Estimated by a model fitted to DFT

At the ML-predicted r²SCAN+rVV10 level, a film of hexagonal BN(0001) on orthorhombic SrZnO$_{2}$(100) shows a work per unit area to separate the interface into two free surfaces of 0.31 J m⁻². At the ML-predicted r²SCAN+rVV10 level, Pnma GdAlO3(001) on Pcca BiGaO3(001) shows a work per unit area to separate the interface into two free surfaces of 1.73 J m⁻². At the ML-predicted r²SCAN+rVV10 level, a film of rhombohedral Ni$_{3}$Se$_{2}$(01$\bar{1}$2) on hexagonal Pt$_{2}$Si$_{3}$(0001) shows a work per unit area to separate the interface into two free surfaces of 1.02 J m⁻². According to ML-predicted r²SCAN+rVV10, P4mm BaTiO3(100) on Pa-3 PtP2(100) has a work per unit area to separate the interface into two free surfaces of 1.32 J m⁻². According to ML-predicted r²SCAN+rVV10, a film of cubic Co$_{2}$MnGa(100) on tetragonal BaTe$_{3}$(001) (remark: this method failed a lab check: work of separation) has a work per unit area to separate the interface into two free surfaces of 2.27 J m⁻². According to ML-predicted r²SCAN+rVV10, a film of rhombohedral Bi(01$\bar{1}$2) on rhombohedral YOF(0001) (remark: this method failed a lab check: work of separation) has a work per unit area to separate the interface into two free surfaces of 0.21 J m⁻². At the ML-predicted r²SCAN+rVV10 level, I41/amd CaCrO4(110) on R-3m MgCN2(01-12) shows a work per unit area to separate the interface into two free surfaces of 0.67 J m⁻². At the ML-predicted r²SCAN+rVV10 level, a film of cubic ScPt(110) on tetragonal NiF$_{2}$(100) (remark: this method failed a lab check: work of separation) shows a work per unit area to separate the interface into two free surfaces of 1.13 J m⁻². At the ML-predicted r²SCAN+rVV10 level, a film of L12 Ni$_{3}$Si(100) on NaCl-type TbTe(100) shows a work per unit area to separate the interface into two free surfaces of 2.57 J m⁻². At the ML-predicted r²SCAN+rVV10 level, a film of monoclinic Co$_{2}$Al$_{9}$(011) on cubic ZrRu(111) shows a work per unit area to separate the interface into two free surfaces of 4.81 J m⁻². At the ML-predicted r²SCAN+rVV10 level, a film of rhombohedral RbTbS$_{2}$(10$\bar{1}$4) on hexagonal SrIn$_{2}$P$_{2}$(10$\bar{1}$0) shows a work per unit area to separate the interface into two free surfaces of 0.62 J m⁻². According to ML-predicted r²SCAN+rVV10, SiO$_{2}$(110) (rutile structure) covered by Ce(111) (remark: this method failed a lab check: a work of adhesion's change between two substrates) has a reversible work per unit area to separate the interface into two free surfaces of 1.9 J m⁻². According to ML-predicted r²SCAN+rVV10, a film of cubic ScAl$_{3}$(110) on tetragonal MnO$_{2}$(110) (remark: this method failed a lab check: work of separation) has a work per unit area to separate the interface into two free surfaces of 3.16 J m⁻². At the ML-predicted r²SCAN+rVV10 level, a film of cubic Ir(100) on tetragonal TiAl$_{3}$(001) shows a work per unit area to separate the interface into two free surfaces of 6.25 J m⁻². According to ML-predicted r²SCAN+rVV10, IrO$_{2}$(101) (rutile type) covered by La(001) (remark: this method has passed no lab check, and failed one on pairs that react) has a reversible work per unit area to separate the interface into two free surfaces of 4.96 J m⁻². According to ML-predicted r²SCAN+rVV10, I-4 Ni3P(100) on R-3m LaCuO2(01-12) (remark: this method failed a lab check: work of separation) has a work per unit area to separate the interface into two free surfaces of 1.34 J m⁻². At the ML-predicted r²SCAN+rVV10 level, Pm-3m Ni3Si(100) on P213 RuSi(100) (remark: this method failed a lab check: work of separation) shows a work per unit area to separate the interface into two free surfaces of 4.61 J m⁻². According to ML-predicted r²SCAN+rVV10, Fm-3m TiN(100) on Immm Na2PtO2(001) (remark: this method failed a lab check: work of separation) has a work per unit area to separate the interface into two free surfaces of 0.9 J m⁻². According to ML-predicted r²SCAN+rVV10, Im-3m W(111) on P42/nmc Nb4O5(201) has a work per unit area to separate the interface into two free surfaces of 2.76 J m⁻². At the ML-predicted r²SCAN+rVV10 level, a film of trigonal Sb$_{2}$Te(0001) on cubic ZnS(110) (remark: this method failed a lab check: work of separation) shows a work per unit area to separate the interface into two free surfaces of 0.31 J m⁻². According to ML-predicted r²SCAN+rVV10, R-3c Zr3O(0001) on I4/mcm TiSb2(110) has a work per unit area to separate the interface into two free surfaces of 3.61 J m⁻². According to ML-predicted r²SCAN+rVV10, Pnnm InS(010) on P21/m In6S7(100) has a work per unit area to separate the interface into two free surfaces of 0.92 J m⁻². According to ML-predicted r²SCAN+rVV10, a film of hexagonal NbN(10$\bar{1}$2) on NaTl-type LiGa(110) has a work per unit area to separate the interface into two free surfaces of 3 J m⁻². According to ML-predicted r²SCAN+rVV10, a film of B2 ErMg(100) on cubic AlSb(100) (remark: this method failed a lab check: work of separation) has a work per unit area to separate the interface into two free surfaces of 2.43 J m⁻². At the ML-predicted r²SCAN+rVV10 level, C2/m BiSe2(100) on Fm-3m MgO(100) shows a work per unit area to separate the interface into two free surfaces of 0.42 J m⁻². According to ML-predicted r²SCAN+rVV10, a film of tetragonal Hf$_{3}$Ge$_{2}$(100) on pyrochlore Bi$_{2}$Ir$_{2}$O$_{7}$(100) has a work per unit area to separate the interface into two free surfaces of 5.07 J m⁻². At the ML-predicted r²SCAN+rVV10 level, a film of monoclinic Ni$_{3}$Sn$_{4}$(001) on bcc Na(110) shows a work per unit area to separate the interface into two free surfaces of 1.14 J m⁻². According to ML-predicted r²SCAN+rVV10, a film of β-Mn-type Mo$_{3}$Al$_{2}$C(110) on orthorhombic Ca$_{3}$SiO(001) (remark: this method failed a lab check: work of separation) has a work per unit area to separate the interface into two free surfaces of 1.84 J m⁻². At the ML-predicted r²SCAN+rVV10 level, a film of cubic SrF$_{2}$(111) on cubic GaSb(110) shows a work per unit area to separate the interface into two free surfaces of 0.26 J m⁻². According to ML-predicted r²SCAN+rVV10, P-31c Ti3O(0001) on P6222 NbGe2(0001) has a work per unit area to separate the interface into two free surfaces of 4.75 J m⁻². At the ML-predicted r²SCAN+rVV10 level, a film of face-centered cubic Ag(110) on cubic Ir(111) shows a work per unit area to separate the interface into two free surfaces of 2.94 J m⁻². At the ML-predicted r²SCAN+rVV10 level, a film of CrB-type NiB(010) on orthorhombic Fe$_{3}$Al$_{2}$Si$_{4}$(001) shows a work per unit area to separate the interface into two free surfaces of 3.69 J m⁻².